According to ML-r2SCAN with HSE06 band edges, a F atom occupying an O lattice site (F_{O}) in triclinic ordered Ti0.25Zr0.75O2 [P1, triclinic] (at the allowed chemical potentials that minimize its formation energy) (remark: further charges may be stable) has a formation energy with Fermi level in mid gap of -1.1 eV.